According to ML-r²SCAN+rVV10, a-Hf₂₂Si₆.₇Zr₄.₇O₆₆.₇ (remark: a learned potential made the glass) has a density of 7.5 g/cm³.

According to ML-r²SCAN, Fr2MgH4 (space group I4/mmm) has a hole mass of 1.3 m_e.

According to ML-r²SCAN, Ga₂PtCu₂AuZn₂ (space group P-4m2, tetragonal) has a shear modulus of 24 GPa.

According to ML-r²SCAN+U, Ba4CrMoO8 (space group C2/m) has a predicted band gap of 1.0 eV.